Estimates, from a fitted model

For each compound: ML-estimated band-gap energy [eV]; ML-estimated bulk modulus [gigapascals]; ML-estimated thermal conductivity [W/(m K)]
InLiGeS4 = 3.2, 32.2, 2.43
Cu3AlGd3As4O7 = 1.3, 101, 2.02
K2CoBr4 = 3.3, 14.3, 1.00
CuIn0.89Ga0.11Se2 = 1.1, 57, 3.72
MgHg3O4 (magnesium mercury oxide) = 2.4, 66, 3.11
CeSm2.97La0.03S6 (cerium samarium lanthanum sulfide) = 1.4, 79, 1.12
Ag4WO5 (silver tungsten oxide) = 2.1, 73, 1.08
HoV(TeO4)2 = 2.6, 67, 1.43
Pb0.78Ag0.22Se = 0.37, 49.5, 0.63
ZnH20S2P2O14 = 5.5, 24.0, 0.92
SrIn0.96Cu1.04P2 = 1.0, 63, 3.07
Rb2TiCl4Br2 = 1.9, 14.6, 0.58
Cu3K6GeI6F8 = 2.0, 21.2, 0.58
Ge0.98Cr0.02Te = 0.65, 36.5, 1.87
Ag0.5Li0.5ScO2 (silver lithium scandium oxide) = 4.1, 131, 4.68
SiH4 = 9.6, 3.52, 6.9
Fe0.9Co0.1SnSe3 (iron cobalt tin selenide) = 0.8, 33.4, 1.86
V1.5P0.5O5 (Pmmn) = 2.3, 61, 3.29
Ga2Na2SiS6 = 3.6, 29.2, 1.43
Li3InAs2 (lithium indium arsenide) = 1.1, 42.9, 4.48
Rb2AgInCl6 (rubidium silver indium chloride) = 3.4, 28.6, 0.69
PSI = 2.3, 13.2, 2.05
SmCa2KSb4O11 = 3.4, 54, 1.34
Sb0.3Lu1.7S3 = 2.0, 68, 1.24